Properties predicted by machine learning for materials that may not exist.

Task: estimate the ML-DFT (r2SCAN) result for orthorhombic SnGaY (space group Cmcm).
Answer: universal anisotropy index (5G_V/GR + KV/KR − 6) 0.57

Q: What does ML-DFT (r2SCAN) give for monoclinic Al₂RhCa₈ (space group C2/m)?
A: The universal anisotropy index (5G_V/GR + KV/KR − 6) is 1.00.